Predictions of a model fitted to DFT for real and hypothetical materials:

Formula	Symmetry	System	Theory	Remark	Result
KBiMnBr6	P-31c	-	ML-r2SCAN+U and HSE06	-	ε_∞ 3.5
face-centered cubic Pd	-	dilute P impurity	ML-r2SCAN meta-GGA	-	solution energy relative to the elemental solute -0.9 eV
Ba6SrZr(BO3)6	R-3	nitrogen at the oxygen position	ML-r2SCAN with HSE06 band edges	further charges may be stable	transition level ε(+1/0) measured from the VBM 0.8 eV
Ta2C	P-3m1	(10-11) surface	ML-r2SCAN meta-GGA	-	E_ads(F) from r2SCAN -2.6 eV